Machine-learning estimates, not calculations

We ran surrogate r2SCAN+rVV10 on the P-4m2 InGaSb2(112) [zincblende (110)]/P-4m2 CdZnTe2(100) [zincblende (110)] interface and found that its work of separation is 0.93 J/m².

When P63/mmc Nd(0001) on Cmcm Hf3AlN(010) is calculated with surrogate r2SCAN+rVV10, the work of separation is 2.77 J/m².